Estimates for ideal, clean interfaces

At the estimated r2SCAN+rVV10 level, an yttrium(0001) coating on palladium monosilicide (011) (remark: this method has passed no lab check, and failed one on pairs that react) shows an ideal work of separation (W_sep) of 3.35 J/m^2.

At the estimated r2SCAN+rVV10 level, the sodium(100) [Im-3m]/Nb3Au(100) [Pm-3n] interface shows a separation work of 1.43 J/m^2.

According to estimated r2SCAN+rVV10, the zirconium disilicide (021) [Cmcm]/nickel antimonide (10-10) [P63/mmc] interface has a separation work of 1.68 J/m^2.

According to estimated r2SCAN+rVV10, Al(001) on BeO(11−20) (wurtzite structure) (remark: this method failed a lab check: a work of adhesion's change between two substrates) has an ideal work of separation (W_sep) of 0.43 J/m^2.

At the estimated r2SCAN+rVV10 level, the lead titanate (100) [P4mm]/BaMg2Bi2(0001) [P-3m1] interface shows a separation work of 1.34 J/m^2.

According to estimated r2SCAN+rVV10, the molybdenum disilicide (101) [I4/mmm]/ErMg(111) [Pm-3m] interface has a separation work of 3.21 J/m^2.

At the estimated r2SCAN+rVV10 level, R-3m B13C2(0001) on P63/mmc C(0001) shows a separation work of 0.87 J/m^2.

At the estimated r2SCAN+rVV10 level, the yttrium diboride (11-20) [P6/mmm]/scandium trialuminide (100) [Pm-3m] interface shows a separation work of 2.68 J/m^2.

At the estimated r2SCAN+rVV10 level, Pm-3m NiAl(110) on Pm-3m CsPbBr3(100) (remark: this method failed a lab check: work of separation) shows a separation work of 0.52 J/m^2.

At the estimated r2SCAN+rVV10 level, the tantalum monoboride (010) [Cmcm]/aluminum(110) [Fm-3m] interface shows a separation work of 4.05 J/m^2.

According to estimated r2SCAN+rVV10, F-43m InAs(110) on P-3m1 HfS2(0001) has a separation work of 0.22 J/m^2.

According to estimated r2SCAN+rVV10, the zinc monoantimonide (010) [Pbca]/zirconia(111) [P21/c] interface has a separation work of 0.57 J/m^2.

At the estimated r2SCAN+rVV10 level, the ditantalum silicide (112) [I4/mcm]/protactinium(101) [I4/mmm] interface shows a separation work of 4.12 J/m^2.

According to estimated r2SCAN+rVV10, P-6m2 WC(10-11) on Cmce LaOS(110) (remark: this method failed a lab check: work of separation) has a separation work of 2.43 J/m^2.

According to estimated r2SCAN+rVV10, the molybdenum disulfide (0001) [R3m]/lead titanate (110) [Pm-3m] interface has a separation work of 0.34 J/m^2.

According to estimated r2SCAN+rVV10, the LaMg(100) [Pm-3m]/PtGeSe(010) [Pca21] interface (remark: this method failed a lab check: work of separation) has a separation work of 2.2 J/m^2.